Crystal & Functional & Remark & Schottky barrier to the conduction band [eV] \\
\hline
Fm-3m Al(100) on P63/m Sr3GaN3(0001) & ML-r²SCAN+rVV10 with HSE06 band edges & this method failed a lab check & -0.54 \\
Hf5Te4(110)/SrZnF4(001) & ML-r²SCAN+rVV10 with HSE06 band edges & this method failed a lab check & 0.99 \\
SrRuO3(100)/GaO2H(100) & ML-r²SCAN+rVV10 with HSE06 band edges & this method failed a lab check & 1.98 \\
TaO2(100)/AlPO4(10-10) & ML-r²SCAN+rVV10 with HSE06 band edges & this method failed a lab check & 1.23 \\
YH2(110)/Cu2CdSiTe4(103) & ML-r²SCAN+rVV10 with HSE06 band edges & this method failed a lab check & 0.36 \\
Cu2SnTe3(121)/TiO2(100) [P4_2/mnm] & ML-r²SCAN+rVV10 with HSE06 band edges & this method failed a lab check & 0.44 \\
Fd-3m YIr2(110) on F-43m ZnS(110) & ML-r²SCAN+rVV10 with HSE06 band edges & this method failed a lab check & 1.38 \\
Gd2BiO2(001)/ZnGa2O4(100) & ML-r²SCAN+rVV10 with HSE06 band edges & this method failed a lab check; 4f levels left out & 0.35 \\
As(0001)/BeO(10-10) & ML-r²SCAN+rVV10 with HSE06 band edges & this method failed a lab check & 5.44 \\
RuAl(100)/YOF(0001) & ML-r²SCAN+rVV10 with HSE06 band edges & this method failed a lab check & 2.72 \\
Fm-3m Rh(111) on Cmc21 BaMgF4(010) & ML-r²SCAN+rVV10 with HSE06 band edges & this method failed a lab check & 3.48 \\
Ir(110)/SrSe(100) & ML-r²SCAN+rVV10 with HSE06 band edges & this method failed a lab check & 0.96 \\
IrO2(100)/triclinic HfZrO4(001) [baddeleyite (001)] & ML-r²SCAN+rVV10 with HSE06 band edges & this method failed a lab check & 2.70 \\
P42/mnm TaO2(110) on Amm2 BaTiO3(100) & ML-r²SCAN+rVV10 with HSE06 band edges & this method failed a lab check & 0.23 \\
HfTe3(001)/ZnSb(001) & ML-r²SCAN+rVV10 with HSE06 band edges & this method failed a lab check & 0.66 \\
TiGe2(111)/CaSe(100) & ML-r²SCAN+rVV10 with HSE06 band edges & this method failed a lab check & 1.53 \\
PdTe(10-10)/KPrO2(0001) & ML-r²SCAN+rVV10 with HSE06 band edges & this method failed a lab check; 4f levels left out & 4.33 \\
LaPd3(100)/AgInO2(01-12) & ML-r²SCAN+rVV10 with HSE06 band edges & this method failed a lab check & -0.11 \\
TmTl(100)/PbSb2O6(11-20) & ML-r²SCAN+rVV10 with HSE06 band edges & this method failed a lab check; 4f levels left out & 0.37 \\
VTc(100)/AgScSe2(10-10) & ML-r²SCAN+rVV10 with HSE06 band edges & this method failed a lab check & 0.59 \\
In(101)/Cu2ZnSiS4(110), coincidence cell 2 & ML-r²SCAN+rVV10 with HSE06 band edges & this method failed a lab check & 1.52 \\
V2AlC(0001)/ScGaO3(10-11) [R-3c] & ML-r²SCAN+rVV10 with HSE06 band edges & this method failed a lab check & 1.51 \\
Pm-3m NiAl(110) on Fm-3m CaS(100) & ML-r²SCAN+rVV10 with HSE06 band edges & this method failed a lab check & 1.12 \\
Pd(111)/CsBr(110) & ML-r²SCAN+rVV10 with HSE06 band edges & this method failed a lab check & 2.69 \\
HoIr(100) [Pm-3m]/SmSF(001) & ML-r²SCAN+rVV10 with HSE06 band edges & this method failed a lab check; 4f levels left out & -0.20 \\
Na(110)/MgAl2Se4(0001) & ML-r²SCAN+rVV10 with HSE06 band edges & this method failed a lab check & -0.12 \\
Re(0001)/Nd2O2Se(0001), coincidence cell 2 & ML-r²SCAN+rVV10 with HSE06 band edges & this method failed a lab check; 4f levels left out & 1.21 \\
TaB2(10-12)/NdScO3(101) & ML-r²SCAN+rVV10 with HSE06 band edges & this method failed a lab check; 4f levels left out & 2.23 \\
Zr2Se(110)/LaSF(001) & ML-r²SCAN+rVV10 with HSE06 band edges & this method failed a lab check & -0.24 \\
Nb(111)/B6O(0001) & ML-r²SCAN+rVV10 with HSE06 band edges & this method failed a lab check & 0.10 \\
Cu(110)/Gd3BiO3(100) & ML-r²SCAN+rVV10 with HSE06 band edges & this method failed a lab check; 4f levels left out & 0.93 \\
δ-NbN(100)/SiC(110) [F-43m], coincidence cell 2 & ML-r²SCAN+rVV10 with HSE06 band edges & this method failed a lab check & 0.80 \\